compound  method  remark  work of separation [J/m²]
Ag(001) in contact with YSi(010)  ML-r2SCAN+rVV10  this method failed a lab check  1.82
Cu3Au(111) in contact with LaScO3(001)  ML-r2SCAN+rVV10  this method failed a lab check  1.13
Cu3Au(111) on YF3(001) (β-YF3 structure)  ML-r2SCAN+rVV10  this method failed a lab check  0.59
NiAl(110) in contact with ZnO(11−20)  ML-r2SCAN+rVV10  this method failed a lab check  1.58
Re(0001) in contact with rutile-type SiO2(110)  ML-r2SCAN+rVV10  this method failed a lab check  1.27
CuZn(110) in contact with SnO2(100)  ML-r2SCAN+rVV10  this method failed a lab check  1.32
Pb(111) in contact with Sr-ended SrHfO3(010)  ML-r2SCAN+rVV10  this method failed a lab check  0.54
Re(0001) in contact with YAlO3(001)  ML-r2SCAN+rVV10  this method failed a lab check  1.70
Tl(0001) in contact with LiTaO3(11−20)  ML-r2SCAN+rVV10  this method failed a lab check  0.44
La(001) in contact with NiSi2(110)  ML-r2SCAN+rVV10  this method failed a lab check  2.93
Pd(111) in contact with PdSi(011)  ML-r2SCAN+rVV10  this method failed a lab check  3.83
Nb(110) in contact with WB(112)  ML-r2SCAN+rVV10  this method failed a lab check  4.82
AgMg(110) in contact with Ta-ended tungsten carbide-type TaN(0001)  ML-r2SCAN+rVV10  this method failed a lab check  3.35
Co(0001) in contact with MoN-ended MoN(11−20)  ML-r2SCAN+rVV10  this method failed a lab check  3.61
Co(0001) in contact with Si-ended Mo5Si3(110)  ML-r2SCAN+rVV10  this method failed a lab check  3.77
TiN(001) in contact with Pt-ended PtCoO2(0001)  ML-r2SCAN+rVV10  this method failed a lab check  4.05